These calculated values have been blurred a little, so none is exact

Q: What does approximate r²SCAN give for V$_\text{O}$-mediated C$_\text{O}$ diffusion in zircon-type ZrSiO$_{4}$ (I4$_{1}$/amd) (doubly negative)?
A: The 3D migration barrier is 3.72 eV.

Q: What does approximate r²SCAN give for Sb$_\text{i}$ migration in tetragonal STO (I4/mcm) (net charge +5)?
A: The 3D migration barrier is 3.28 eV.

Task: estimate the approximate r²SCAN result for V$_\text{Al}$-mediated Ag$_\text{Al}$ diffusion in fcc aluminum (Fm-3m).
Answer: 3D migration barrier 0.77 eV

Q: What does approximate HSE give for He$_\text{i}$ migration in zinc-blende indium phosphide (F-43m) (net charge 0)?
A: The 3D migration barrier is 0.28 eV.

Task: estimate the approximate HSE result for Be$_\text{i}$ migration in rhombohedral yttrium oxyfluoride (R-3m) (doubly positive).
Answer: migration barrier in the (0 0 1) plane 0.92 eV

Q: What does approximate r²SCAN give for P$_\text{i}$ migration in zinc-blende gallium antimonide (F-43m) (singly negative) (remark: The final single points moved r2SCAN's barrier by +0.25 eV, so it depends on the k-points, or on which electronic state a run finds)?
A: The 3D migration barrier is 0.75 eV.

Task: estimate the approximate r²SCAN result for He$_\text{i}$ migration in bixbyite yttria (Ia-3) (net charge 0).
Answer: 3D migration barrier 0.68 eV

Task: estimate the approximate r²SCAN result for Si$_\text{i}$ migration in rutile germania (P4$_{2}$/mnm) (doubly positive) (remark: At the lowest form or the saddle a carrier is only weakly bound, and spreads over much of the supercell).
Answer: migration energy along [0 0 1] 1.88 eV

Q: What does approximate r²SCAN give for Co$_\text{i}$ migration in rhombohedral lithium tantalate (R3c) (singly positive, unpaired electrons: 2)?
A: The migration barrier in the (0 0 1) plane is 0.81 eV.

Q: What does approximate HSE give for S$_\text{i}$ migration in β-silicon nitride (P6$_{3}$/m) (net charge 0)?
A: The migration energy along [0 0 1] is 1.35 eV.

Task: estimate the approximate HSE result for Co$_\text{i}$ migration in zinc-blende aluminum arsenide (F-43m) (singly positive, unpaired electrons: 2).
Answer: 3D migration barrier 0.7 eV

Task: estimate the approximate r²SCAN result for O$_\text{i}$ migration in fluorite-type cobalt disilicide (Fm-3m).
Answer: 3D migration barrier 1.23 eV

Task: estimate the approximate r²SCAN result for C$_\text{i}$ migration in monoclinic hafnia (P2$_{1}$/c) (doubly negative).
Answer: migration barrier in the (1 0 0) plane 2.38 eV

Q: What does approximate r²SCAN give for Br$_\text{i}$ migration in ordered ferroelectric HZO (Pc) (singly positive)?
A: The migration energy along [0 0 1] is 1.19 eV.

Task: estimate the approximate r²SCAN result for Cr migration by the vacancy mechanism in Rh (Fm-3m) (fcc, on Rh's site, paired with a vacancy of Rh).
Answer: 3D migration barrier 1.59 eV

Q: What does approximate HSE give for Hf migration by the vacancy mechanism in Al2O3 (C2/m) (θ-phase, on Al's site, paired with a vacancy of Al, charge -2)?
A: The migration energy along [0 1 0] is 2.28 eV.

Task: estimate the approximate r²SCAN result for S migration by the interstitial mechanism in SnO2 (P42/mnm) (rutile, charge +2).
Answer: migration energy along [0 0 1] 1.62 eV

Task: estimate the approximate r²SCAN result for Be$_\text{i}$ migration in hexagonal lanthana (P-3m1) (doubly positive) (remark: The lowest form's or the saddle's largest moves, in the smaller cell and then in HSE06, add up to over 0.8 Å, so HSE06's value is less sure).
Answer: migration barrier in the (0 0 1) plane 0.54 eV

Q: What does approximate r²SCAN give for H migration by the interstitial mechanism in WS2 (P63/mmc) (bulk 2H, charge +1)?
A: The migration barrier in the (0 0 1) plane is 0.19 eV.

Q: What does approximate HSE give for Pd$_\text{i}$ migration in wurtzite aluminum nitride (P6$_{3}$mc) (net charge 0)?
A: The migration barrier in the (0 0 1) plane is 1.41 eV.

Q: What does approximate r²SCAN give for B$_\text{i}$ migration in β-gallium(III) oxide (C2/m) (triply positive)?
A: The migration energy along [0 1 0] is 1.31 eV.

Task: estimate the approximate r²SCAN result for Ni$_\text{i}$ migration in monoclinic zirconium dioxide (P2$_{1}$/c) (doubly positive) (remark: At the highest saddle the closed shell isn't the lowest electronic state; If the spin changes on the way, to 2 unpaired electrons, the barrier in r2SCAN could be as low as 3.06 eV; If the spin changes on the way, to 2 unpaired electrons, the barrier in HSE06 could be as low as 2.79 eV).
Answer: migration barrier in the (1 0 0) plane 3.12 eV

Task: estimate the approximate r²SCAN result for Sn migration by the interstitial mechanism in Si2N2O (Cmc21) (orthorhombic, charge 0).
Answer: migration energy along [0 0 1] 1.07 eV

Q: What does approximate HSE give for Cu$_\text{i}$ migration in anatase titanium dioxide (I4$_{1}$/amd) (singly positive)?
A: The 3D migration barrier is 0.9 eV.